# Surrogate-model predictions for known or invented materials

We ran ML-DFT (r2SCAN) on MgGeS3 (space group P-1, No. 2) and found that its electronic contribution to the dielectric constant is 4.70.
We ran ML-DFT (r2SCAN) on an amorphous SiO2–HfO2 dielectric stack incorporating a layer of Mo–Zr–O with cation fractions of 50% Mo and 50% Zr (remark: a learned potential made the glass; this method failed a lab check; the HfO2 is largely crystalline) and found that its V_th shift is -0.177 V.
When a Br-for-Se substitution in CsAsSe2 (space group Pbca, No. 61) is calculated with ML-hybrid DFT (HSE06) (remark: further charges may be stable), the E(-1/0) - E_VBM is 1.23 eV.
We ran ML-DFT (r2SCAN) on a Mo3Ca/ZrO2 stack (remark: a learned potential made the glass) and found that its unrelaxed W_ad is 2.91 J m⁻².
We ran ML-r2SCAN+rVV10 on the (0001) surface of Ga2S3 (space group R-3m) and found that its surface energy γ is 0.13 J m⁻².
When Ni5Al3 (space group R3c, No. 161) is calculated with ML-DFT (r2SCAN), the formation energy is -0.52 eV atom⁻¹.
When Ti5Fe (space group Cmmm, No. 65) is calculated with ML-DFT (r2SCAN), the modulus of rigidity is 52 GPa.
When a (110)-oriented Ag4Cu5Al surface (space group P4/mmm, No. 123) is calculated with an ML model of the study of adsorption in HSE06+D4 (starting from r2SCAN+rVV10's structures), the S adsorption energy (HSE06+D4) is -1.63 eV.